compound  method  remark  Young's modulus [GPa]
a-SnKOx (Sn:K = 86:14)  ML-r²SCAN+rVV10  a learned potential made the glass  102
a-In–Mo–S (44 at.% In, 9 at.% Mo and 47 at.% S)  ML-r²SCAN+rVV10  a learned potential made the glass  46.6